All values below are estimates from a machine-learned model of what the named method would give, not calculations or measurements. Some random noise has been added.

System: the Bi(0001)/Ta2Si(101) (CuAl2 structure) interface after the addition of B at 2.00 monolayer coverage (remark: not checked against measurements); functional: ML-r2SCAN; work of separation after relaxation: 0.4 J/m².
The table lists the ML-r2SCAN+rVV10 relaxed adhesion energy (work per area to split the interface, minimized over which surface keeps the impurity) for the Ir(111)-on-TiO2(101) (rutile structure) interface carrying 12.0 atoms/nm² of Mn (remark: this method failed a lab check: a work of adhesion's change between two substrates) as 2.5 J/m2.
For the Mg(0001)/fluorite-type CaF2(111) boundary decorated with 5.2e14 atoms/cm² of Zr (remark: this method failed a lab check: a work of adhesion's change between two substrates), we find the ML-r2SCAN+rVV10 interfacial work of separation (both surfaces relaxed, impurity retained by the one that binds it more strongly) to be about 0.8 J/m².
Note that the ML-r2SCAN+rVV10 work of separation (relaxed, with the impurity staying on whichever surface gives the lower energy) for the Sn(100)/lithiophosphate-type Li3PO4(110) stack with 1.3e15 Mn atoms per square centimetre between the layers (remark: this method failed a lab check: a work of adhesion's change between two substrates) is about 0.3 J/m².
In the ML-r2SCAN+rVV10 description of an overlayer of Ag(111) on LaOBr(001) (matlockite structure) with 8.2 atoms of Ti per square nanometre at the buried interface (remark: this method failed a lab check: a work of adhesion's change between two substrates), the interfacial work of separation (both surfaces relaxed, impurity retained by the one that binds it more strongly) is about 0.7 J/m2.
With the ML-r2SCAN+rVV10 functional, the relaxed separation work for TaN-ended Ta2N(-12-11) (ε-Fe2N structure) covered first with an amount of S equivalent to 1/3 ML and then with TiN(001) (remark: this method has passed no lab check, and failed one on pairs that react) works out to 0.43 J/m².
System: Bi(0001) in contact with MnP-type NiSi(111) across an interface containing 4.4 Zr atoms per square nanometre (remark: not checked against measurements); functional: ML-r2SCAN; relaxed adhesion energy (work per area to split the interface, minimized over which surface keeps the impurity): 1.62 J/m2.
The value we adopt for the ML-r2SCAN+rVV10 work of separation (relaxed separated slabs minus the joined interface, per unit area, with the impurity on its preferred side) of a layer of Ta(110) on a substrate of TiO2-ended SrTiO3(001) (cubic perovskite structure) with Cl at 2.0 atoms per nm² sandwiched between them (remark: this method failed a lab check: a work of adhesion's change between two substrates) is 1.1 J/m².
In the ML-r2SCAN+rVV10 description of the Rh(111)/Pt-ended delafossite-type PtCoO2(0001) interface after the addition of N at 0.57 monolayer coverage (remark: this method has passed no lab check, and failed one on pairs that react), the work of separation after relaxation is 4.0 J/m².
In this work, the interfacial work of separation for a film of Pd(001) on IrO2(110) (rutile structure) with Mg at an areal density of 8.0 nm^-2 at the interface (remark: this method has passed no lab check, and failed one on pairs that react) at the ML-r2SCAN+rVV10 level is 3.2 J/m².
In this work, the interfacial work of separation for a layer of In(101) on a substrate of N-ended TaN(0001) (tungsten carbide structure) with 7.5 atoms of N per square nanometre sandwiched between them (remark: not checked against measurements) at the ML-r2SCAN level is 1.1 J/m².
Next is the Sb(0001)/B-ended ScB2(11-21) (aluminium diboride structure) boundary decorated with Cr at an areal density of 6.7 nm^-2 (remark: this method has passed no lab check, and failed one on pairs that react), where ML-r2SCAN+rVV10 puts the film-substrate work of separation (including relaxation, with the impurity remaining on the surface where it is more stable) at 1.8 J/m2.
Based on ML-r2SCAN, the relaxed separation energy per unit area for the Ag(111)/SrO-ended SrTiO3(001) (cubic perovskite structure) boundary decorated with 13.2 atoms/nm² of O (remark: not checked against measurements) is estimated at about 0.6 J/m².
We consider the Cu(111)/TaN-ended ε-TaN-type TaN(11-21) junction incorporating Cr at an areal density of 12.9 nm^-2 (remark: this method has passed no lab check, and failed one on pairs that react), for which the ML-r2SCAN+rVV10 work of adhesion (energy per area to part the interface into relaxed surfaces, leaving the impurity where the energy is lower) is 3.34 J/m².
The table lists the ML-r2SCAN+rVV10 relaxed work of separation for a film of Pd(001) on tungsten carbide-type MoC(10-10) with C at an areal density of 8.2 nm^-2 at the interface (remark: this method has passed no lab check, and failed one on pairs that react) as 2.8 J/m2.
